Estimates, from a fitted model

For each compound: ML-estimated a-axis lattice constant [Å]; ML-estimated compression modulus [GPa]; ML-estimated average volume per atom [Å³/atom]; ML-estimated elastic modulus [GPa]
KGaTe₂ (space group R3̄m): 8.62, 20.2, 32.5, 29.4
K₂Ag₃HC₆N₆ (space group P3̄1m): 8.03, 16.5, 19.47, 19.0
Mn₃Cu₀.₆₆Ge₀.₃₄N₀.₈₆ (space group Pm3̄m): 4.122, 135, 11.97, 206
AgAsS (space group P2₁3): 6.33, 47.8, 22.2, 36.8
Ba₂ScFeO₆ (space group Fm3̄m): 7.77, 140, 13.25, 204
Te₂₂Tc (space group Fd3̄m): 8.65, 25.5, 33.0, 37.9
Mn₀.₄Fe₀.₆CoAs (space group P4/nmm): 5.135, 120, 13.00, 154
Yb₉Si₁₁ (space group I4/m): 8.69, 80, 20.7, 115
Cs3MnCl5 (space group I4/mcm): 9.45, 15.4, 34.5, 20.3
Mn₁.₃Ni₁.₇O₄ (space group Fd3̄m): 8.26, 178, 9.80, 181
Ca₀.₈₄Sr₀.₁₆Co₁.₉₃As₂ (space group I4/mmm): 3.996, 65, 17.01, 108
Ba2ZnGeTe4 (space group I-42m): 9.28, 31.0, 33.3, 42.7
NdNi₀.₂₈₈Co₀.₄₃₂Bi₂.₁₄ (space group P4/nmm): 6.305, 71, 26.0, 74
NdCu₁.₃₁In₀.₆₉ (space group P6₃/mmc): 6.52, 67, 21.6, 80
KCuP (space group P6₃/mmc): 4.309, 40.1, 22.9, 58
GeLa2Bi (space group P4/nmm): 5.813, 58, 31.4, 71
LaZrAu (space group I4mm): 5.134, 72, 25.5, 65
Ge₀.₄Si₀.₆O₂ (space group P3₁21): 4.946, 43.9, 12.60, 85
HfSnS (space group P4/nmm): 3.768, 120, 19.81, 163
LaIN (space group P4/nmm): 4.489, 32.9, 26.7, 52
Sm₂GePd₂ (space group P4/mbm): 7.63, 87, 21.2, 87
Nd₂Pd₂.₃₉Mg₀.₆₁ (space group P4/mbm): 7.87, 76, 22.4, 64
NaAl(CN)4 (space group P-43m): 6.78, 18.0, 20.8, 12.8
Ba₃Bi₂Se₆ (space group R3̄m): 4.938, 41.4, 32.3, 54